# ML estimates for known or invented materials

* PtSi contact on 4H-SiC(0001): ML-r2SCAN with HSE06 band edges (remark: this method failed a lab check) Schottky barrier height for electrons 1.83 eV
* GdB2 contact on 4H-SiC(0001): ML-r2SCAN with HSE06 band edges (remark: this method failed a lab check; 4f levels left out) Schottky barrier height for electrons 1.33 eV
* Ni3Al contact on GaAs(001): ML-r2SCAN with HSE06 band edges (remark: this method failed a lab check) Schottky barrier height for electrons 0.66 eV
* YAg contact on Si(110): ML-r2SCAN with HSE06 band edges (remark: this method failed a lab check) Schottky barrier height for electrons 0.34 eV
* RuB2 contact on O-terminated diamond(111): ML-r2SCAN with HSE06 band edges (remark: this method failed a lab check) Schottky barrier height for electrons 3.08 eV
* ZrIr2 contact on Si(111): ML-r2SCAN with HSE06 band edges (remark: this method failed a lab check) Schottky barrier height for electrons 0.53 eV
* AuCu3 contact on diamond(110): ML-r2SCAN with HSE06 band edges (remark: this method failed a lab check) Schottky barrier height for electrons 4.03 eV
* ZrW2 on Ge(110): ML-r2SCAN with HSE06 band edges (remark: this method failed a lab check) Schottky barrier height for electrons 0.48 eV
* ScIr contact on Ge(111): ML-r2SCAN with HSE06 band edges (remark: this method failed a lab check) Schottky barrier height for electrons 0.36 eV
* TiAl3 contact on 6H-SiC(000-1): ML-r2SCAN with HSE06 band edges (remark: this method failed a lab check) Schottky barrier height for electrons 2.02 eV
* Au3Zn contact on InAlAs2(110): ML-r2SCAN with HSE06 band edges (remark: this method failed a lab check) Schottky barrier height for electrons 0.75 eV
* Rh3Se8 contact on O-terminated diamond(001): ML-r2SCAN with HSE06 band edges (remark: this method failed a lab check) Schottky barrier height for electrons 2.59 eV